# ML estimates (not first-principles results)

At the ML-r2SCAN+rVV10 level, Sc2Te3 (#10) shows a smallest principal plasma frequency of 0.58 eV. At the ML-r²SCAN level, Ca2NiSbO6 (#14) shows a smallest principal plasma frequency of 0.51 eV. According to ML-r²SCAN, YNiMn4 (P-6m2) has a smallest principal plasma frequency of 1.72 eV. At the ML-r²SCAN level, Ca6Cu4Si2Mo3 (#59) shows a smallest principal plasma frequency of 0.79 eV. According to ML-r²SCAN, Sc2Co2Cu (#71) has a smallest principal plasma frequency of 2.54 eV. According to ML-r²SCAN, Ni4AuAl5 (#139) has a smallest principal plasma frequency of 6.34 eV. At the ML-r²SCAN level, BaY9In2 (#123) shows a smallest principal plasma frequency of 1.26 eV. At the ML-r²SCAN level, Ni2AgAuN (#123) shows a smallest principal plasma frequency of 3.21 eV. According to ML-r²SCAN, CaLa12Y3Rh48 (#12) has a smallest principal plasma frequency of 2.34 eV. According to ML-r²SCAN, HfSc3TiGe3 (#187) has a smallest principal plasma frequency of 1.56 eV. At the ML-r²SCAN level, MnMgIr3 (#12) shows a smallest principal plasma frequency of 1.68 eV. At the ML-r²SCAN level, AlCoSiNi6 (Pm) shows a smallest principal plasma frequency of 2.76 eV.